Machine-learning estimates, not calculations

P-62m TaN(11-20) on F-43m GaSb(100) by ML-estimated r²SCAN+rVV10 (remark: this method failed a lab check: work of separation) -> separation work 1.08 J m⁻²
P4/mmm PdHg(101) on I4/mmm PbF4(001) by ML-estimated r²SCAN+rVV10 (remark: this method failed a lab check: work of separation) -> separation work 1.44 J m⁻²
Pnma BaBr2(101) on P42/mnm SnO2(100) by ML-estimated r²SCAN+rVV10 -> separation work 0.64 J m⁻²
P-62m Pd2Si(0001) on P63/mmc K3P(0001) by ML-estimated r²SCAN+rVV10 (remark: this method failed a lab check: work of separation) -> separation work 0.78 J m⁻²
Pnma PbCl2(001) on I4/mcm KInTe2(100) by ML-estimated r²SCAN+rVV10 -> separation work 0.4 J m⁻²
Pmmn Cu3Al(100) on P63/mmc Hf(10-10) by ML-estimated r²SCAN+rVV10 -> separation work 3.6 J m⁻²
Pm-3n Nb3Ge(100) on P4/nmm BaHI(001) by ML-estimated r²SCAN+rVV10 (remark: this method failed a lab check: work of separation) -> separation work 0.58 J m⁻²
Pd(001) on GaN(11−20) (wurtzite structure) by ML-estimated r²SCAN+rVV10 (remark: this method failed its lab check) -> ideal work of separation (W_sep) 2.3 J m⁻²
Fm-3m Ni(111) on R-3 CrBr3(0001) by ML-estimated r²SCAN+rVV10 (remark: this method failed a lab check: work of separation) -> separation work 0.44 J m⁻²
Cmcm TlI(001) on P63mc BeO(10-10) by ML-estimated r²SCAN+rVV10 -> separation work 0.46 J m⁻²
Ce(111) on top of B-terminated MgB2(10−14) by ML-estimated r²SCAN+rVV10 (remark: this method has passed no lab check, and failed one on pairs that react) -> ideal work of separation (W_sep) 2.7 J m⁻²
Im-3m W(100) on F-43m BeS(100) by ML-estimated r²SCAN+rVV10 (remark: this method failed a lab check: work of separation) -> separation work 2.77 J m⁻²
Fm-3m Rh(100) on Cmce Ga(100) by ML-estimated r²SCAN+rVV10 -> separation work 4.43 J m⁻²
Pm-3m LaSn3(110) on P63/mcm Sc5Ge3(10-10) by ML-estimated r²SCAN+rVV10 -> separation work 2.11 J m⁻²
R-3m PtCoO2(01-12) on Pm-3m SmRh(110) by ML-estimated r²SCAN+rVV10 -> separation work 3.08 J m⁻²
P63/mmc Co(10-10) on P42/mnm SnO2(110) by ML-estimated r²SCAN+rVV10 (remark: this method failed a lab check: work of separation) -> separation work 1.59 J m⁻²